At the ML-r²SCAN with HSE06 band edges level, aluminum replacing tellurium in triclinic Fe1 O13 Te6 (space group P-1) (remark: further charges may be stable) shows a transition level above valence band (0/-1) of 1.0 eV.